Estimates for ideal, clean interfaces

Task: estimate the surrogate r²SCAN+rVV10 result for I4/mcm RbN3(100) on Immm Li2PdO2(001).
Answer: work of interfacial separation 0.5 J/m^2

Task: estimate the surrogate r²SCAN+rVV10 result for Cu(100) on top of CsPbCl3(100) (remark: this method failed a lab check: work of separation).
Answer: work of interfacial separation 0.7 J/m^2

Q: What does surrogate r²SCAN+rVV10 give for Fm-3m HfC(100) on R-3 BaSnF6(01-12) (remark: this method failed a lab check: work of separation)?
A: The work of interfacial separation is 1.1 J/m^2.

Task: estimate the surrogate r²SCAN+rVV10 result for BeO(10-10) on top of Ga4GeO8(20-1).
Answer: work of interfacial separation 0.7 J/m^2

Q: What does surrogate r²SCAN+rVV10 give for Fe3Al(110) on top of Co2MnSi(110)?
A: The work of interfacial separation is 5.2 J/m^2.

Q: What does surrogate r²SCAN+rVV10 give for ZrMo2(110) on top of Cu3TaSe4(110) (remark: this method failed a lab check: work of separation)?
A: The work of interfacial separation is 2.8 J/m^2.

Task: estimate the surrogate r²SCAN+rVV10 result for Fm-3m Pt(110) on I4/mmm TiAl3(001).
Answer: work of interfacial separation 5.5 J/m^2

Task: estimate the surrogate r²SCAN+rVV10 result for Pt2Ge3(201) on top of YN(100) (remark: this method failed a lab check: work of separation).
Answer: work of interfacial separation 1.6 J/m^2

Task: estimate the surrogate r²SCAN+rVV10 result for CoGe(001) on top of Ta2AlC(0001).
Answer: work of interfacial separation 4.6 J/m^2

Q: What does surrogate r²SCAN+rVV10 give for CoPt(100) on top of V2C(111)?
A: The work of interfacial separation is 4.8 J/m^2.

Task: estimate the surrogate r²SCAN+rVV10 result for V2B3(010) on top of orthorhombic SrZrO3(010) (remark: this method failed a lab check: work of separation).
Answer: work of interfacial separation 3.6 J/m^2

Q: What does surrogate r²SCAN+rVV10 give for hexagonal NbN(10-10) on top of LaN(100) (remark: this method failed a lab check: work of separation)?
A: The work of interfacial separation is 1.4 J/m^2.

Task: estimate the surrogate r²SCAN+rVV10 result for AgCuS(001) on top of BiI3(0001).
Answer: work of interfacial separation 0.3 J/m^2

Task: estimate the surrogate r²SCAN+rVV10 result for P-3m1 TiSe2(0001) on F-43m GaN(110) (remark: this method failed a lab check: work of separation).
Answer: work of interfacial separation 0.5 J/m^2

Q: What does surrogate r²SCAN+rVV10 give for Pm-3m TiRu(100) on R-3m Ti5Al2C3(0001)?
A: The work of interfacial separation is 5 J/m^2.

Q: What does surrogate r²SCAN+rVV10 give for SrTl(100) on top of V3Ge(100)?
A: The work of interfacial separation is 2.1 J/m^2.